To the reader: each result here is what a machine-learned model estimates the named functional would give, not a calculation or measurement. Some random noise has been added.

The ML-r2SCAN+rVV10 result for the work of separation of tetragonal zirconia-type HfO2(101) coated with Al(111), with N at 8.9 atoms per nm² at the boundary (remark: this method failed a lab check: a work of adhesion's change between two substrates) is about 2.7 J/m2.
When Sb occupying one Se site in the first coordination shell of one B atom in an interstitial position in zinc-blende ZnSe is treated with ML-HSE06, the neutral binding energy (referenced to the two isolated neutral defects, positive if pairing is favoured) is 3.13 eV.
Based on ML-r2SCAN, the segregation energy (minimum dopant energy over interface sites minus its energy within the semiconductor) for substitutional C at the junction of PtGe2 and Si(110) (remark: an idealized interface) is estimated at -0.8 eV.
The ML-HSE06 result for the binding energy (cost of moving the two defects far apart, all species neutral) of the O interstitial with Hf at an interstitial site as its nearest neighbour in silicon is 0.97 eV.
Density functional theory with ML-HSE06 puts the pairwise binding energy for Mn substituting for Ga in the first coordination shell of a single Pd interstitial in In0.5Ga0.5As, with In and Ga in alternate (001) planes (the real alloy is mostly random) (remark: all defects neutral) at 1.1 eV.
With ML-HSE06, the binding energy (separated minus paired, all defects neutral) for interstitial H and a single Fe atom replacing Si side by side in SiGe (F-43m) is 2.28 eV.
The ML-HSE06 pair binding energy (energy of the isolated neutral defects minus that of the neutral pair) for ZnS (F-43m) with a single Si atom replacing S sitting right next to one Br atom in place of a host S atom is about 2.79 eV.
Property: segregation energy (dopant energy at the best interface site minus that inside the semiconductor); system: Te at a site normally held by Si at the interface that Si(111) forms with Mo (bcc) (remark: an idealized interface); ML-r2SCAN value: -2.04 eV.
Method: ML-r2SCAN; property: relaxed interfacial work of separation; structure: Rh(111) on Ga2O3(010) (β-gallia structure) with C at 7.3 atoms per nm² trapped beneath the film (remark: not checked against measurements); value: 1.4 J/m².
System: a cluster of two S and two Se substituted next to a vacancy in silicon (remark: all defects neutral); functional: ML-HSE06; cumulative binding energy: 10.92 eV.
Turning to Ti at a site normally held by La directly beside the Cl-on-O substitution in rhombohedral LaAlO3 (remark: all defects neutral), the ML-HSE06 pair binding energy amounts to about 2.2 eV.
Result for a film of Pd(111) on α-cristobalite-type SiO2(101) with H impurities at 3.7e14 cm⁻² at the interface (remark: this method failed a lab check: a work of adhesion's change between two substrates), ML-r2SCAN+rVV10 level, work of separation (relaxed separated slabs minus the joined interface, per unit area, with the impurity on its preferred side): about 0.4 J/m2.
In the case of Ge occupying one Si site next to an extra Sc atom between lattice sites in Si (remark: all defects neutral), the pair binding energy from ML-HSE06 is 0.5 eV.
Note that the ML-HSE06 overall binding energy for a monovacancy with two Al and two In substituted in its first shell in Si (Fd-3m) (remark: all defects neutral) is 5.41 eV.
For a complex of B substituting for Ga and interstitial Cr at nearest-neighbour separation in zinc-blende GaAs (remark: all defects neutral), we find the ML-HSE06 pairwise binding energy to be 0.4 eV.
With exchange and correlation described by ML-HSE06, the neutral-pair binding energy (positive when the pair is more stable than its separate neutral parts) for substitutional Hf on the Ge site and the Al_i defect side by side in SiGe is 2.8 eV.
At the ML-HSE06 level, the pair stabilization energy (energy saved by combining two neutral defects into a neutral complex) for one Y atom in place of a host Ge atom directly beside Mg at a site normally held by Si in SiGe, ordered as zinc blende (the real alloy is random) is about 1.92 eV.
System: the vacancy-centred GaN2V cluster in Ge (Fd-3m); functional: ML-HSE06; total binding energy (energy released on assembling the neutral cluster from isolated neutral defects): 4.0 eV.
